{"formula": "Ag1 Sb1 Se2", "sg": "Pnma", "xc": "ML-r2SCAN", "optical dielectric constant calculated with r2SCAN": 13}
{"formula": "Li3LaTi2Sb2O12", "sg": "Pn-3", "xc": "ML-HSE06", "electronic dielectric constant": 4.5}
{"formula": "P1 S4 Sc1", "sg": "Cmc21", "xc": "ML-r2SCAN", "optical dielectric constant calculated with r2SCAN": 5.5}
{"formula": "As1 In3 Se6", "sg": "Cm", "xc": "ML-r2SCAN", "optical dielectric constant calculated with r2SCAN": 10}
{"formula": "O14 Sc6 Sr5", "sg": "P1", "xc": "ML-r2SCAN", "optical dielectric constant calculated with r2SCAN": 4.0}
{"formula": "K2AgP", "sg": "Cmcm", "xc": "ML-HSE06", "electronic dielectric constant": 5.7}
{"formula": "Al6 Nd2 O15 Sc1 W1", "sg": "P21/c", "xc": "ML-r2SCAN", "optical dielectric constant calculated with r2SCAN": 3.9}
{"formula": "Cs2PbF6", "sg": "P-3m1", "xc": "ML-r²SCAN0", "electronic dielectric constant": 2.2}
{"formula": "B2 Mo1 O9 Sr3", "sg": "C2/m", "xc": "ML-HSE06", "electronic dielectric constant": 3.3}
{"formula": "Ru1 Te1 Ti1", "sg": "F-43m", "xc": "ML-HSE06", "electronic dielectric constant": 16}
{"formula": "Cl8 F4 Hg1 Mn5", "sg": "Cm", "xc": "ML-HSE06", "electronic dielectric constant": 3.1}
{"formula": "TaSbO5", "sg": "P21/c", "xc": "ML-r²SCAN+U", "electronic dielectric constant": 4.4}
{"formula": "Ba2K2SeS2", "sg": "C2/m", "xc": "ML-r²SCAN and r²SCAN+rVV10", "electronic dielectric constant": 3.8}
{"formula": "Ba3 O23 P2 Pb3 Ti6", "sg": "P-1", "xc": "ML-r2SCAN", "electronic dielectric constant": 4.4}
{"formula": "Ba2 I2 Mg1 O5 W1", "sg": "C2/m", "xc": "ML-r2SCAN", "electronic dielectric constant": 4.2}
{"formula": "O22 Pb1 Si1 Sn9", "sg": "P212121", "xc": "ML-HSE06", "electronic dielectric constant": 4.0}
{"formula": "Se4 Sr3 Te11 Zn12", "sg": "P63/mmc", "xc": "ML-HSE06", "electronic dielectric constant": 7.0}
{"formula": "N2 O14 S3 Si1", "sg": "R32", "xc": "ML-HSE06", "electronic dielectric constant": 2.5}
{"formula": "Ba6 O8 Pu1", "sg": "Fm-3m", "xc": "ML-r2SCAN", "electronic dielectric constant": 3.7}
{"formula": "F6 Ge1 Sr1", "sg": "R-3", "xc": "ML-r²SCAN+U and HSE06", "electronic dielectric constant": 1.9}
{"formula": "NaCl-type RaO", "xc": "ML-r²SCANh", "electronic dielectric constant": 4.0}
{"formula": "Ga3SbTe3", "sg": "Cm", "xc": "ML-r2SCAN", "optical dielectric constant calculated with r2SCAN": 11}
{"formula": "Br6 O18 Pd1 Rb2", "sg": "R-3", "xc": "ML-HSE06", "electronic dielectric constant": 3.3}
{"formula": "Ag6 Hf3 O10 S3 Si2", "sg": "P-4n2", "xc": "ML-HSE06, on the structure from r²SCAN+U", "high-frequency dielectric constant (HSE06)": 4.7}
{"formula": "RuS2", "sg": "Pmc21", "xc": "ML-r²SCAN and r²SCAN+rVV10", "electronic dielectric constant": 15}
{"formula": "C15H21N2P", "sg": "P-1", "xc": "ML-HSE06", "electronic dielectric constant": 2.7}
{"formula": "Ce1 Li1 Na5 O6", "sg": "P63cm", "xc": "ML-HSE06", "electronic dielectric constant": 3.0}
{"formula": "F2 O3 Si2", "sg": "R-3m", "xc": "ML-r²SCAN and r²SCAN+rVV10", "electronic dielectric constant": 2.1}
{"formula": "LiCsRe2O8", "sg": "I-4", "xc": "ML-r2SCAN", "optical dielectric constant calculated with r2SCAN": 2.6}
{"formula": "TlBa2YS5", "sg": "Cmc21", "xc": "ML-r2SCAN", "optical dielectric constant calculated with r2SCAN": 5.9}
{"formula": "Br4 Mg1 Na2", "sg": "Cmmm", "xc": "ML-r2SCAN", "electronic dielectric constant": 2.8}
{"formula": "HgAs2S4", "sg": "C2", "xc": "ML-r²SCAN and r²SCAN+rVV10", "electronic dielectric constant": 7.6}